Estimated by a model fitted to DFT

[surrogate hybrid DFT (HSE06)] diamond cubic silicon in No. 227, nearest-neighbor Ga_Si–N_i pair: complex binding energy for EF at midgap (energy cost of separating the pair) = 0.86 eV
[surrogate hybrid DFT (HSE06)] diamond (carbon), nearest-neighbor S_C–Mn_i pair: complex binding energy for S_C[0] + Mn_i[+] → (S_C–Mn_i)[+] (energy cost of separating the pair) = 2.45 eV
[estimated hybrid DFT (HSE06)] monoclinic hafnium dioxide in No. 14, nearest-neighbor Cu_i–Na_i pair: complex binding energy for neutral defects (energy cost of separating the pair) = 1.43 eV
[surrogate hybrid DFT (HSE06)] w-aluminum nitride, nearest-neighbor Mo_Al–C_i pair: complex binding energy for neutral defects (energy cost of separating the pair) = 2.31 eV
[surrogate hybrid DFT (HSE06)] tetragonal strontium titanium oxide in No. 140, nearest-neighbor Ga_Sr–Cl_i pair: complex binding energy for EF at midgap (energy cost of separating the pair) = 0.49 eV
[ML-estimated hybrid DFT (HSE06)] wurtzite gallium(III) nitride in No. 186, nearest-neighbor Be_Ga–Cu_i pair: complex binding energy for neutral defects (energy cost of separating the pair) = 4.17 eV
[ML-hybrid DFT (HSE06)] 4H-silicon carbide, nearest-neighbor Cl_C–Ga_C pair: complex binding energy for Cl_C[0] + Ga_C[-] → (Cl_C–Ga_C)[-] (energy cost of separating the pair) = 0.43 eV
[ML-hybrid DFT (HSE06)] rutile GeO2 in P42/mnm, Al on Ge's site next to Mg on Ge's site: complex binding energy for neutral defects (energy cost of separating the pair) = 0.83 eV
[ML-predicted hybrid DFT (HSE06)] zinc-blende InP in F-43m, Ga on P's site next to interstitial C: complex binding energy for Ga_P[+] + C_i[+] → (Ga_P–C_i)[2+] (energy cost of separating the pair) = 1.22 eV
[ML-predicted hybrid DFT (HSE06)] calcium fluoride (CaF2) in No. 225, nearest-neighbor Y_Ca–H_i pair: complex binding energy for neutral defects (energy cost of separating the pair) = 4.22 eV
[surrogate hybrid DFT (HSE06)] bromellite (beryllia), nearest-neighbor F_O–Mg_Be pair: complex binding energy for EF at the VBM (energy cost of separating the pair) = -0.01 eV
[ML-hybrid DFT (HSE06)] ordered Hf0.5Zr0.5O2 in No. 7, nearest-neighbor B_Hf–Ti_Hf pair, chemically ordered alloy: complex binding energy for B_Hf[0] + Ti_Hf[0] → (B_Hf–Ti_Hf)[0] (energy cost of separating the pair) = 0.33 eV
[ML-predicted hybrid DFT (HSE06)] zinc-blende gallium(III) arsenide in No. 216, nearest-neighbor W_Ga–Fe_i pair: complex binding energy for W_Ga[+] + Fe_i[+] → (W_Ga–Fe_i)[2+] (energy cost of separating the pair) = 0.02 eV
[ML-predicted hybrid DFT (HSE06)] disilicon dinitride oxide (Si2N2O) in No. 36, nearest-neighbor K_i–O_i pair: complex binding energy for neutral defects (energy cost of separating the pair) = 4.54 eV
[ML-estimated hybrid DFT (HSE06)] ceria (CeO2) in Fm-3m, P on Ce's site next to interstitial Co: complex binding energy for EF at midgap (energy cost of separating the pair) = 0.79 eV
[estimated hybrid DFT (HSE06)] beta-silicon nitride in No. 176, nearest-neighbor As_N–V_Si pair: complex binding energy for As_N[0] + V_Si[2-] → (As_N–V_Si)[2-] (energy cost of separating the pair) = 4.18 eV
[ML-estimated hybrid DFT (HSE06)] 2H-tungsten diselenide, nearest-neighbor Mg_W–Mo_W pair: complex binding energy for EF at the VBM (energy cost of separating the pair) = 0.07 eV
[ML-predicted hybrid DFT (HSE06)] beta-gallia, nearest-neighbor Si_Ga–Fe_i pair: complex binding energy for neutral defects (energy cost of separating the pair) = -0.07 eV
[ML-estimated hybrid DFT (HSE06)] m-zirconium oxide, nearest-neighbor Al_Zr–Ta_Zr pair: complex binding energy for Al_Zr[+] + Ta_Zr[+] → (Al_Zr–Ta_Zr)[2+] (energy cost of separating the pair) = 0 eV
[ML-predicted hybrid DFT (HSE06)] magnesia (MgO) in No. 225, nearest-neighbor Ag_Mg–Ga_O pair: complex binding energy for neutral defects (energy cost of separating the pair) = 2.08 eV
[ML-estimated hybrid DFT (HSE06)] A-lanthanum(III) oxide, nearest-neighbor Y_La–Co_i pair: complex binding energy for Y_La[0] + Co_i[2+] → (Y_La–Co_i)[2+] (energy cost of separating the pair) = 0.23 eV
[estimated hybrid DFT (HSE06)] cubic boron arsenide in No. 216, nearest-neighbor Ti_B–Zr_B pair: complex binding energy for Ti_B[+] + Zr_B[+] → (Ti_B–Zr_B)[2+] (energy cost of separating the pair) = -0.23 eV
[ML-hybrid DFT (HSE06)] zinc-blende AlAs in F-43m, Be on Al's site next to K on Al's site: complex binding energy for Be_Al[-] + K_Al[0] → (Be_Al–K_Al)[-] (energy cost of separating the pair) = 0.5 eV
[ML-predicted hybrid DFT (HSE06)] IGZO (InGaZnO4) in No. 10, nearest-neighbor Al_Ga–N_i pair, chemically ordered alloy: complex binding energy for Al_Ga[0] + N_i[+] → (Al_Ga–N_i)[+] (energy cost of separating the pair) = 0.2 eV
[ML-hybrid DFT (HSE06)] zinc-blende ZnSe in F-43m, W on Zn's site next to Zr on Zn's site: complex binding energy for EF at the VBM (energy cost of separating the pair) = -1.21 eV
[surrogate hybrid DFT (HSE06)] α-quartz silicon dioxide, nearest-neighbor Be_Si–C_Si pair: complex binding energy for Be_Si[2-] + C_Si[0] → (Be_Si–C_Si)[2-] (energy cost of separating the pair) = 0.34 eV
[estimated hybrid DFT (HSE06)] rhombohedral LaAlO3 in R-3c, Ga on Al's site next to Si on La's site: complex binding energy for Ga_Al[0] + Si_La[-] → (Ga_Al–Si_La)[-] (energy cost of separating the pair) = 0.16 eV
[estimated hybrid DFT (HSE06)] diamond-cubic Ge in Fd-3m, Cl on Ge's site next to interstitial O: complex binding energy for Cl_Ge[0] + O_i[0] → (Cl_Ge–O_i)[0] (energy cost of separating the pair) = 0.78 eV
[estimated hybrid DFT (HSE06)] zinc-blende Si0.5Ge0.5 in No. 216, interstitial chromium adjacent to interstitial vanadium, chemically ordered alloy: complex binding energy for neutral defects (energy cost of separating the pair) = 0.97 eV
[ML-hybrid DFT (HSE06)] gallium antimonide-I, nearest-neighbor Ge_Ga–O_Sb pair: complex binding energy for EF at midgap (energy cost of separating the pair) = 0.66 eV
[ML-predicted hybrid DFT (HSE06)] zinc-blende ZnS, nearest-neighbor Li_Zn–Li_Zn pair: complex binding energy for Li_Zn[-] + Li_Zn[-] → (Li_Zn–Li_Zn)[2-] (energy cost of separating the pair) = -0.51 eV
[estimated hybrid DFT (HSE06)] 2H-MoS2 in P63/mmc, Mo on S's site next to Ti on Mo's site: complex binding energy for EF at midgap (energy cost of separating the pair) = 0.85 eV